# Estimates from a network trained on simulations (not calculations)

With ML-r2SCAN, we obtain for Co3Fe8Ta4Zr (C2/m, No. 12) a volume of 13.4 Å^3/atom. Calculations on In0.25Al0.75P/In0.4375Al0.5625As on GaAs(001) with ML-HSE06 with spin–orbit coupling yield an estimated band gap of In0.4375Al0.5625As of 1.64 eV.